# Approximate values from a learned model (not calculations)

Formula & Symmetry & Method & Vibrational Helmholtz energy A_vib at 200 K [meV/atom] \\
\hline
Ba2ZnAsP & Pmmn & ML-r2SCAN+rVV10 & -9.9 \\
Ba3MgAs2O9 & P-3m1 & ML-r²SCAN & 48.4 \\
NiGeO3 & R-3 & ML-r2SCAN+U & 68.8 \\
NiMgMo2O8 & I-4m2 & ML-r²SCAN & 60.1 \\
LaAsO4 & P6222 & ML-r²SCAN & 54.5 \\
Na9GaB2N6 & P21/c & ML-r²SCAN & 53.0 \\
ScF3 & Cmcm & ML-r²SCAN & 44.2 \\
Ag2MgF8 & C2/m & ML-r²SCAN & 35.4 \\